# Predictions of a model fitted to DFT for materials that may not exist (not simulated directly)

ML-r2SCAN run on BaCa3Al24 [R-3m] finished: Fermi-surface rms average of v_F = 6.1 ×10⁵ m/s
ML-r2SCAN run on Ba4ZrGe3 (barium zirconium germanide) [P-31m] finished: Fermi-surface rms average of v_F = 2.5 ×10⁵ m/s
ML-r2SCAN run on intermetallic Sc4Zn7Sn6 [Im-3m] finished: Fermi-surface rms average of v_F = 4.5 ×10⁵ m/s
ML-r2SCAN+rVV10 run on In9SnTe6 (indium tin telluride) [I4/m] finished: Fermi-surface rms average of v_F = 5.1 ×10⁵ m/s
ML-r2SCAN run on intermetallic LiAuSn [P6_3/mmc] finished: Fermi-surface rms average of v_F = 11 ×10⁵ m/s
ML-r2SCAN run on Mo3CoP3 (molybdenum cobalt phosphide) [Cmcm] finished: Fermi-surface rms average of v_F = 2.8 ×10⁵ m/s
ML-r2SCAN run on Sr6Ca3ZnMoPt6 [I-4m2] finished: Fermi-surface rms average of v_F = 2.8 ×10⁵ m/s
ML-r2SCAN run on intermetallic TaMoPt2 [P4/mmm] finished: Fermi-surface rms average of v_F = 5.1 ×10⁵ m/s
ML-r2SCAN run on Zr4Sc3Nb3Al5Ag3 [P4/nmm] finished: Fermi-surface rms average of v_F = 2.7 ×10⁵ m/s
ML-r2SCAN run on ZrSiSb [Pnnm] finished: Fermi-surface rms average of v_F = 5.7 ×10⁵ m/s
ML-r2SCAN run on Nb4Al3V2P3 (niobium aluminum vanadium phosphide) [P4/nmm] finished: Fermi-surface rms average of v_F = 2.7 ×10⁵ m/s
ML-r2SCAN run on intermetallic Y3Ag4Al4 [Immm] finished: Fermi-surface rms average of v_F = 5.1 ×10⁵ m/s
ML-r2SCAN run on SrFeRhMg2 [I-4m2] finished: Fermi-surface rms average of v_F = 3.4 ×10⁵ m/s
ML-r2SCAN run on Sr4Al12GeAu3 [I4mm] finished: Fermi-surface rms average of v_F = 6.8 ×10⁵ m/s
ML-r2SCAN run on Ni3Zn2As (nickel zinc arsenide) [R-3m] finished: Fermi-surface rms average of v_F = 4.5 ×10⁵ m/s
ML-r2SCAN run on intermetallic LaMg3Cu8 [R3m] finished: Fermi-surface rms average of v_F = 4.0 ×10⁵ m/s
ML-r2SCAN run on MnNi2InN (manganese nickel indium nitride) [P4/mmm] finished: Fermi-surface rms average of v_F = 3.8 ×10⁵ m/s
ML-r2SCAN+rVV10 run on Ag3SbTe4 [Pmn2_1] finished: Fermi-surface rms average of v_F = 2.4 ×10⁵ m/s
ML-r2SCAN run on Ca2Y2Zn3Ge2 (calcium yttrium zinc germanide) [P2/c] finished: Fermi-surface rms average of v_F = 3.2 ×10⁵ m/s
ML-r2SCAN run on Na2Y7B12 (sodium yttrium boride) [R3] finished: Fermi-surface rms average of v_F = 2.9 ×10⁵ m/s
ML-r2SCAN run on Ba2Al5Zn3Ga3Ir [Cmm2] finished: Fermi-surface rms average of v_F = 5.6 ×10⁵ m/s
ML-r2SCAN run on Nb2MnPtIr2Ga2 [Pmc2_1] finished: Fermi-surface rms average of v_F = 2.6 ×10⁵ m/s
ML-r2SCAN run on Sr2SbPtN2 [Pmmm] finished: Fermi-surface rms average of v_F = 6.4 ×10⁵ m/s
ML-r2SCAN run on SrCrSb3Pt6Rh2 [R3m] finished: Fermi-surface rms average of v_F = 2.9 ×10⁵ m/s
ML-r2SCAN run on Y2Ga2SiBAu2 [F222] finished: Fermi-surface rms average of v_F = 5.5 ×10⁵ m/s
ML-r2SCAN run on Ta2B2Ir2PdRu [P2/m] finished: Fermi-surface rms average of v_F = 4.5 ×10⁵ m/s
ML-r2SCAN run on BaSr2TaAl13O [P3] finished: Fermi-surface rms average of v_F = 4.5 ×10⁵ m/s
ML-r2SCAN run on Ti19Al11GaSi2 (titanium aluminum gallium silicide) [R-3m] finished: Fermi-surface rms average of v_F = 1.6 ×10⁵ m/s
ML-r2SCAN run on La4Pd3 [I-43d] finished: Fermi-surface rms average of v_F = 1.9 ×10⁵ m/s
ML-r2SCAN run on BeY3S4 [Pmmm] finished: Fermi-surface rms average of v_F = 6.6 ×10⁵ m/s
ML-r2SCAN run on intermetallic Y2Zn4InAl3 [P-4m2] finished: Fermi-surface rms average of v_F = 7.8 ×10⁵ m/s
ML-r2SCAN run on Ba3GePd2Se4 [Pmmm] finished: Fermi-surface rms average of v_F = 4.7 ×10⁵ m/s